At the ML-r2SCAN with HSE06 band edges level, an Al-for-Sn substitution ($\mathrm{Al_{Sn}}$) in HgZnSn$_{2}$P$_{4}$ (space group #82) (remark: further charges may be stable) shows an acceptor level (0/-1) above E$_{v}$ of 0.00 eV.

According to ML-r2SCAN+rVV10 with HSE06 band edges, a Br-for-Se substitution ($\mathrm{Br_{Se}}$) in CuP$_{2}$Se (space group #61) (remark: further charges may be stable) has an acceptor level (0/-1) above E$_{v}$ of 0.78 eV.

According to ML-hybrid DFT (HSE06), a Sc-for-Si substitution ($\mathrm{Sc_{Si}}$) in Ag$_{2}$ZnSiSe$_{4}$ (space group #82) (remark: further charges may be stable) has an acceptor level (0/-1) above E$_{v}$ of 0.16 eV.

At the ML-r2SCAN with HSE06 band edges level, an O-for-S substitution ($\mathrm{O_{S}}$) in CdBeS$_{2}$ (space group #33) (remark: further charges may be stable) shows an acceptor level (0/-1) above E$_{v}$ of 3.41 eV.

According to ML-r2SCAN with HSE06 band edges, a N antisite on the Ca site ($\mathrm{N_{Ca}}$) in Ca$_{3}$AlN$_{3}$ (space group #176) (remark: further charges may be stable) has an acceptor level (0/-1) above E$_{v}$ of 1.42 eV.

At the ML-r2SCAN+rVV10 with HSE06 band edges level, Mg on In's site in InSb (space group P63mc) (remark: further charges may be stable) shows an acceptor level (0/-1) above E$_{v}$ of 0.04 eV.

According to ML-r2SCAN with HSE06 band edges, an As antisite on the Ge site ($\mathrm{As_{Ge}}$) in magnesium germanium arsenide (space group #122) (remark: further charges may be stable) has an acceptor level (0/-1) above E$_{v}$ of 1.35 eV.

According to ML-hybrid DFT (HSE06), the Cd vacancy ($\mathrm{V_{Cd}}$) in Cd$_{8}$TeSe$_{3}$S$_{4}$ (space group #115) (remark: further charges may be stable) has an acceptor level (0/-1) above E$_{v}$ of 0.72 eV.

At the ML-hybrid DFT (HSE06) level, the S vacancy ($\mathrm{V_{S}}$) in Zn$_{4}$MgS$_{5}$ (space group #119) (remark: further charges may be stable) shows an acceptor level (0/-1) above E$_{v}$ of 3.19 eV.

At the ML-hybrid DFT (HSE06) level, an Ag antisite on the Ta site ($\mathrm{Ag_{Ta}}$) in Ag$_{3}$TaSe$_{2}$S$_{2}$ (space group #35) (remark: further charges may be stable) shows an acceptor level (0/-1) above E$_{v}$ of 0.80 eV.

At the ML-r2SCAN+rVV10 with HSE06 band edges level, a Li-for-Hg substitution ($\mathrm{Li_{Hg}}$) in AgHg$_{2}$AlTe$_{4}$ (space group #121) (remark: further charges may be stable) shows an acceptor level (0/-1) above E$_{v}$ of 0.02 eV.

At the ML-r2SCAN with HSE06 band edges level, a N-for-S substitution ($\mathrm{N_{S}}$) in CuAlGeS$_{4}$ (space group #82) (remark: further charges may be stable) shows an acceptor level (0/-1) above E$_{v}$ of 1.23 eV.

According to ML-r2SCAN+rVV10 with HSE06 band edges, a Cr-for-Cs substitution ($\mathrm{Cr_{Cs}}$) in CsInSb$_{4}$ (space group #15) (remark: further charges may be stable) has an acceptor level (0/-1) above E$_{v}$ of 0.64 eV.

At the ML-hybrid DFT (HSE06) level, Ge vacancy in Ba2Ge4O9F2 (space group C2/m) (remark: further charges may be stable) shows an acceptor level (0/-1) above E$_{v}$ of 2.42 eV.

At the ML-r2SCAN with HSE06 band edges level, a Co-for-In substitution ($\mathrm{Co_{In}}$) in CaFe2O4-type strontium indate (remark: further charges may be stable) shows an acceptor level (0/-1) above E$_{v}$ of 2.52 eV.

According to ML-hybrid DFT (HSE06), Br on Se's site in Ca2SiSe4 (space group Pnma) (remark: further charges may be stable) has an acceptor level (0/-1) above E$_{v}$ of 2.63 eV.

At the ML-r2SCAN+rVV10 with HSE06 band edges level, a C-for-Bi substitution ($\mathrm{C_{Bi}}$) in bismuth pentafluoride (space group #87) (remark: further charges may be stable) shows an acceptor level (0/-1) above E$_{v}$ of 3.11 eV.

According to ML-r2SCAN+rVV10 with HSE06 band edges, In vacancy in SrCuInS3 (space group P21/m) (remark: further charges may be stable) has an acceptor level (0/-1) above E$_{v}$ of 0.14 eV.

At the ML-r2SCAN with HSE06 band edges level, a Li-for-Sr substitution ($\mathrm{Li_{Sr}}$) in Sr$_{4}$Ta$_{2}$O$_{9}$ (space group #176) (remark: further charges may be stable) shows an acceptor level (0/-1) above E$_{v}$ of 1.40 eV.

At the ML-r2SCAN+rVV10 with HSE06 band edges level, Ag on Cd's site in HgCd3Se4 (space group Pmn21) (remark: further charges may be stable) shows an acceptor level (0/-1) above E$_{v}$ of 0.30 eV.

At the ML-hybrid DFT (HSE06) level, Bi on Zn's site in Zn3TeS2 (space group Cc) (remark: further charges may be stable) shows an acceptor level (0/-1) above E$_{v}$ of 1.96 eV.

According to ML-hybrid DFT (HSE06), a N-for-O substitution ($\mathrm{N_{O}}$) in scandium(III) oxide (space group #33) (remark: further charges may be stable) has an acceptor level (0/-1) above E$_{v}$ of 1.99 eV.

At the ML-r2SCAN+rVV10 with HSE06 band edges level, N on Se's site in SbAs3Se6 (space group P21/m) (remark: further charges may be stable) shows an acceptor level (0/-1) above E$_{v}$ of 0.00 eV.

According to ML-r2SCAN+rVV10 with HSE06 band edges, a S antisite on the Pa site ($\mathrm{S_{Pa}}$) in PaIrS$_{4}$ (space group #66) (remark: further charges may be stable) has an acceptor level (0/-1) above E$_{v}$ of 0.83 eV.